Estimates for ideal, clean interfaces

ML-estimated r2SCAN+rVV10 gives an orthorhombic Nb3B4 (001)/tetragonal LuVO4 (110) stack (remark: this method failed a lab check: work of separation) a work of separation W_sep of 2.09 J m-2.
ML-estimated r2SCAN+rVV10 predicts that a tetragonal In (110)/tetragonal ZnGa2S4 (100) stack (remark: this method failed a lab check: work of separation) has a work of separation W_sep of 0.7 J m-2.
ML-estimated r2SCAN+rVV10 gives a hexagonal GaS (0001)/cubic ThO2 (111) stack a work of separation W_sep of 0.38 J m-2.
ML-estimated r2SCAN+rVV10 predicts that a rhombohedral MgPdF6 (11-20)/rhombohedral KLaTe2 (0001) stack has a work of separation W_sep of 0.91 J m-2.
ML-estimated r2SCAN+rVV10 predicts that P-3m1 TiSe2(0001) on R-3m Bi2Te2S(0001) (remark: this method failed a lab check: work of separation) has a work of separation W_sep of 0.28 J m-2.
ML-estimated r2SCAN+rVV10 gives the CuZn (110)/ZrO2 (100) (polar orthorhombic hafnia structure) interface (remark: this method failed a lab check: a work of adhesion's change between two substrates) a work of separation W_sep of 0.96 J m-2.
ML-estimated r2SCAN+rVV10 gives a monoclinic MoTe2 (001)/monoclinic BaBiO3 (111) stack (remark: this method failed a lab check: work of separation) a work of separation W_sep of 0.5 J m-2.
ML-estimated r2SCAN+rVV10 predicts that Fm-3m Cu(111) on R-3c NdAlO3(01-12) (remark: this method failed a lab check: work of separation) has a work of separation W_sep of 1.06 J m-2.
ML-estimated r2SCAN+rVV10 predicts that an orthorhombic PtGe (001)/hexagonal Hf (10-11) stack has a work of separation W_sep of 3.97 J m-2.
ML-estimated r2SCAN+rVV10 predicts that a cubic MgPd (111)/trigonal Ba3MgNb2O9 (0001) stack (remark: this method failed a lab check: work of separation) has a work of separation W_sep of 1.81 J m-2.
ML-estimated r2SCAN+rVV10 gives a tetragonal AlInP2 (112) [zincblende (110)]/orthorhombic CaNb2O4 (011) stack a work of separation W_sep of 1.42 J m-2.
ML-estimated r2SCAN+rVV10 predicts that a TiO2 (110) [P42/mnm]/cubic NaI (110) stack has a work of separation W_sep of 0.62 J m-2.
ML-estimated r2SCAN+rVV10 gives P4/mmm CuAu(110) on P4/mbm Ta3B2(111) a work of separation W_sep of 3.8 J m-2.
ML-estimated r2SCAN+rVV10 predicts that a cubic AlP (110)/orthorhombic LaScO3 (100) stack has a work of separation W_sep of 2.03 J m-2.
ML-estimated r2SCAN+rVV10 gives a hexagonal AgAlO2 (10-10)/cubic SiGe (110) stack a work of separation W_sep of 1.08 J m-2.
ML-estimated r2SCAN+rVV10 predicts that Pnma NiGe(101) on R-3m TlErS2(0001) (remark: this method failed a lab check: work of separation) has a work of separation W_sep of 0.58 J m-2.
ML-estimated r2SCAN+rVV10 gives a cubic Ba3SnO (110)/hexagonal Co (10-10) stack a work of separation W_sep of 1.24 J m-2.
ML-estimated r2SCAN+rVV10 predicts that a cubic TmTl (110)/cubic RbBr (100) stack (remark: this method failed a lab check: work of separation) has a work of separation W_sep of 0.44 J m-2.
ML-estimated r2SCAN+rVV10 predicts that a cubic NdCd (110)/cubic AlAs (110) stack (remark: this method failed a lab check: work of separation) has a work of separation W_sep of 1.81 J m-2.
ML-estimated r2SCAN+rVV10 predicts that a tetragonal Hf2Ge (101)/tetragonal TiAlN2 (001) [rock salt (100)] stack has a work of separation W_sep of 2 J m-2.
ML-estimated r2SCAN+rVV10 gives a cubic Ir2P (100)/orthorhombic CrB4 (101) stack a work of separation W_sep of 4.93 J m-2.
ML-estimated r2SCAN+rVV10 gives a tetragonal Sn (110)/tetragonal CuGaSe2 (101) stack (remark: this method failed a lab check: work of separation) a work of separation W_sep of 0.68 J m-2.
ML-estimated r2SCAN+rVV10 predicts that Fe(110) on Nb-ended Nb2AlC(0001) (211 MAX structure) (remark: this method has passed no lab check, and failed one on pairs that react) has a work of separation W_sep of 5.1 J m-2.
ML-estimated r2SCAN+rVV10 predicts that a cubic GaP (111)A/orthorhombic RuP2 (010) stack has a work of separation W_sep of 1.56 J m-2.
ML-estimated r2SCAN+rVV10 gives a cubic Nb (100)/tetragonal ZrSiO4 (110) stack (remark: this method failed a lab check: work of separation) a work of separation W_sep of 1.66 J m-2.
ML-estimated r2SCAN+rVV10 gives Pb(001) on InTaO4(010) (wolframite structure) (remark: this method failed a lab check: a work of adhesion's change between two substrates) a work of separation W_sep of 0.63 J m-2.
ML-estimated r2SCAN+rVV10 gives Ni(001) on Ta-ended Ta2B(001) (CuAl2 structure) (remark: this method has passed no lab check, and failed one on pairs that react) a work of separation W_sep of 5.44 J m-2.
ML-estimated r2SCAN+rVV10 gives a cubic ThP (100)/tetragonal BaO2 (001) stack (remark: this method failed a lab check: work of separation) a work of separation W_sep of 2.47 J m-2.
ML-estimated r2SCAN+rVV10 predicts that a tetragonal TiH2 (101)/orthorhombic MoP2 (021) stack has a work of separation W_sep of 2.46 J m-2.
ML-estimated r2SCAN+rVV10 gives I41md NbP(001) on Fd-3m LuIr2(100) a work of separation W_sep of 4.31 J m-2.
ML-estimated r2SCAN+rVV10 predicts that a cubic NbN (100)/cubic HfRu (110) stack has a work of separation W_sep of 3.29 J m-2.
ML-estimated r2SCAN+rVV10 predicts that a hexagonal WC (10-11)/trigonal Ti2O (10-10) stack has a work of separation W_sep of 5.12 J m-2.